Rough figures, taken from calculations and perturbed at random.

Entry for Ga- or In-site Mg at the In0.25Ga0.75N-on-GaN(0001) interface (2.85·10¹⁴ at./cm²): approximate HSE06 energy relative to the main interface site (in place of Ga, in the interior of GaN) = about 0.1 eV.
The predicted binding energy (positive if they attract) (Bi_Si(+1) + Si_i(0) → Bi_Si–Si_i(+1)) for Bi on Si's site next to interstitial Si in diamond cubic Si (Fd-3m), using approximate HSE06, is about 0.61 eV.
With the approximate HSE06 functional, the binding energy (positive if they attract) (between neutral defects) for a defect pair of a germanium substitutional and a hydrogen interstitial in diamond (C) (remark: Ge_C–H_i(0) is lower with its parts further apart) works out to -0.59 eV.
Using approximate r2SCAN, we find that the unrelaxed work of separation for Ta3Al deposited on silica (remark: a learned potential made the glass) is about 1.65 J/m².
Within the approximate HSE06 approximation, the segregation energy (from the interior of In0.5Ga0.5P) for Ga- or In-site Mn at the In0.5Ga0.5P-on-GaAs(001) interface (1.56·10¹⁴ at./cm²) takes the value about -0.1 eV.
The table lists the approximate r2SCAN binding energy (positive if they attract) (Zn_Sn(-1) + H_i(+1) → Zn_Sn–H_i(0)) for a defect pair of substitutional zinc on the tin site and a hydrogen interstitial in rutile SnO2 as about 1.13 eV.
According to approximate r2SCAN+rVV10, the work of separation for silver(001)/lead(II) oxide (001) (remark: this method failed a lab check: a work of adhesion's change between two substrates) equals about 0.52 J/m².
[approximate r2SCAN] The binding energy (positive if they attract) (Y_Sn(+1) + Y_Sn(+1) → Y_Sn–Y_Sn(+2)) for Y on Sn's site next to Y on Sn's site in α-SnO (P4/nmm) is -0.3 eV.
Using approximate r2SCAN with HSE06 band edges, we find that the electron barrier for the cobalt/4H-SiC(0001) interface (remark: this method failed its lab check) is about 1.21 eV.
As for diffusion of interstitial calcium in Al2 O3 (No. 12, θ-phase, 2+ charge state), the upper bound on the migration barrier (in all three dimensions) with approximate r2SCAN comes out at about 3.1 eV.
Q: What is the approximate HSE06 binding energy (positive if they attract) (between neutral defects) for a defect pair of substitutional aluminum on the boron site and substitutional carbon on the nitrogen site in hexagonal BN? A: -0.01 eV.
Method: approximate r2SCAN; property: binding energy (positive if they attract) (C_O(-2) + Ta_Hf(-1) → C_O–Ta_Hf(-3)); structure: a defect pair of substitutional carbon on the oxygen site and substitutional tantalum on the hafnium site in Hf1 O4 Zr1 (No. 7, alloy in an ordered configuration); value: 0.77 eV.
Density functional theory with approximate r2SCAN+rVV10 puts the work of separation for rhenium(0001)/vanadium monoboride (111) at 5.3 J/m².
Here the conduction offset (film less substrate) for R-3m RbSmSe2(10-14) on P63/mmc MoTe2(0001) (remark: 4f levels left out) is given by approximate r2SCAN+rVV10 with HSE06 band edges as 1.43 eV.
At the approximate HSE06 level, the transition level below conduction band (+2/+1) for a defect pair of substitutional scandium on the hafnium site and an oxygen-site vacancy in monoclinic HfO2 (No. 14) is about 5.02 eV.
Note on the Cl interstitial at the interface between the Ge layer and the underlying Si0.25Ge0.75(001) (1.59·10¹⁴ at./cm²) (remark: another sort of site lies lower; the alloy is an ordered stand-in): energy relative to the main interface site (as an interstitial, in the interface) with approximate HSE06 is about 0.03 eV.
Method: approximate r2SCAN+rVV10 with HSE06 band edges; property: electron barrier from the lower sheet into the upper; structure: the 2D heterostructure yttrium oxybromide/In2Se3-tet; value: 1.88 eV.
Question: For Se on Si's site next to interstitial H in diamond cubic Si (Fd-3m), what is the binding energy (positive if they attract) (between neutral defects) in approximate HSE06? Answer: 1.03 eV.
